Estimates, from a fitted model

ML-estimated volume per atom [Å³]:
P8Pr2Sn3Zn3 22.7
NbH7C4N2O2Cl2 11.99
C3Ho2Ta2 14.70
Cu7.8175Ge0.4114Pd1.625Sn3.146 14.55
FHg3S 21.9
Eu0.9Sc0.1AlSn 26.1
Ba0.97Cd0.03O 21.1
BBiO2Se 18.14